All results below come from a machine-learned surrogate that estimates what the named method would give; none is a calculation or measurement. Some random noise has been added.

If you need the stepwise interstitial binding energy for the complex formed when a single Pd interstitial joins the N2V cluster in diamond cubic Si (remark: all defects neutral), surrogate HSE06 gives 2.6 eV.
System: S on Si's site next to S on Si's site in zinc-blende SiGe (F-43m, an ordered alloy); functional: surrogate HSE06; E_bind (neutral defects, energy cost of separating the pair): 0.90 eV.
Evaluating the pairing energy for neutral pair from neutral constituents (energy released on pairing) for a vacancy of Y next to H on O's site in cubic Y2O3 (Ia-3) with surrogate HSE06 gives 2.12 eV.
In the case of a vacant site bordered by two Al and one As in substitutional positions in α-germanium, the full dissociation energy (cost of separating the cluster into a vacancy and individual dopants, all neutral) from surrogate HSE06 is 2.2 eV.
The E$_b$ (positive = bound) for neutral pair from neutral constituents that surrogate HSE06 assigns to interstitial Al next to interstitial W in Cu2O (Pn-3m) is 2.4 eV.
The surrogate r²SCAN prediction for the segregation energy per atom (most stable interface position minus a position inside the semiconductor) of substitutional C on the Si site at the Si(001) face beneath a layer of a-CaO (remark: an idealized interface; a learned potential made the glass) is about -1.1 eV.
The table lists the surrogate HSE06 binding energy (positive if they attract) (between neutral defects) for a vacancy of O next to Ca on Sc's site in cubic Sc2O3 (Ia-3) as 4.10 eV.
According to surrogate HSE06, the Eb (positive = bound) for neutral defects for a pair made of a Zn-for-Si substitution and a Re-for-Si substitution in zinc-blende SiGe (an ordered alloy) equals 0.6 eV.
Checked the surrogate r²SCAN best-site segregation energy (interface minus semiconductor interior) for the vanadium interstitial located at the Si(110)/HfRh3 boundary (remark: an idealized interface) and got -3.53 eV.
Surrogate HSE06 predicts the binding energy (positive if they attract) (between neutral defects) for the Ba-Mn pair (Ba_Ti–Mn_i) in rutile titanium(IV) oxide to be 3.8 eV.
For a Cu-for-W substitution neighboring a vacancy on the W sublattice in 2H-tungsten(IV) selenide (No. 194), surrogate HSE06 gives the binding energy (positive if they attract) (between neutral defects) as 0.38 eV.
This section concerns the first-neighbour pair formed by one Mo atom adsorbed on the sheet and the S_Mo substitutional defect in 1L-MoTe2, whose binding energy (energy released when two neutral defects form a neutral pair) in surrogate HSE06 is 2.7 eV.
For reference, the surrogate r²SCAN work of separation (relaxed separated slabs minus the joined interface, per unit area, with the impurity on its preferred side) for the Pd(111)/ZnO(10-10) (wurtzite structure) interface with S at a dose of 4.0e14 cm^-2 (remark: not checked against measurements) is 0.27 J/m2.
The surrogate HSE06 E_bind for neutral defects (positive = bound) for the complex formed by an Al substitutional and a Mo substitutional in α-germanium is -0.35 eV.
Modelling an overlayer of Cu(001) on V-ended V2AlC(0001) (211 MAX structure) with S at an areal density of 2.0 nm^-2 at the buried interface (remark: this method has passed no lab check, and failed one on pairs that react) with surrogate r2SCAN+rVV10, one finds that the work of separation after relaxation is 3.2 J/m2.
